Estimates for ideal, clean interfaces

La(001) on Nb2O5(110) (B-type pentoxide structure) | ML-r²SCAN+rVV10 (remark: this method failed a lab check: a work of adhesion's change between two substrates) | work of separation 2.7 J/m²
potassium(110) on a lutetium monosulfide (100) substrate | ML-r²SCAN+rVV10 | work of separation 0.4 J/m²
Bi3Se4(0001) on a lanthanum dihydride (111) substrate | ML-r²SCAN+rVV10 | work of separation 1.9 J/m²
nickel monoboride (111) on a dimolybdenum boride (001) substrate | ML-r²SCAN+rVV10 | work of separation 5 J/m²
Ti5Te4(100) on a trititanium aluminide (0001) substrate | ML-r²SCAN+rVV10 | work of separation 1.5 J/m²
ruthenium(0001) on a Hf3Te2(001) substrate | ML-r²SCAN+rVV10 | work of separation 1.5 J/m²
chromium dioxide (110) on a platinum ditelluride (0001) substrate | ML-r²SCAN+rVV10 | work of separation 0.7 J/m²
R-3m MoB2(10-14) on I41/amd MoB(001) | ML-r²SCAN+rVV10 | work of separation 3.8 J/m²
vanadium aluminum carbide (10-10) on a zirconium diselenide (0001) substrate | ML-r²SCAN+rVV10 (remark: this method failed a lab check: work of separation) | work of separation 0.7 J/m²
diiron boride (211) on a dicobalt boride (101) substrate | ML-r²SCAN+rVV10 | work of separation 4.3 J/m²
I4/mmm In(001) on Pmn21 Te2SO7(110) | ML-r²SCAN+rVV10 (remark: this method failed a lab check: work of separation) | work of separation 0.5 J/m²
LaRh2(100) on a barium molybdate (112) substrate | ML-r²SCAN+rVV10 (remark: this method failed a lab check: work of separation) | work of separation 1.1 J/m²
tellurium(10-10) on a K2PtS2(011) substrate | ML-r²SCAN+rVV10 | work of separation 0.4 J/m²
TaNi2(001) on a TbMg(110) substrate | ML-r²SCAN+rVV10 | work of separation 3.3 J/m²
zinc selenide (110) on an osmium diantimonide (101) substrate | ML-r²SCAN+rVV10 | work of separation 0.8 J/m²
C2/m Pt3Si(110) on R-3 CrBr3(0001) | ML-r²SCAN+rVV10 (remark: this method failed a lab check: work of separation) | work of separation 0.4 J/m²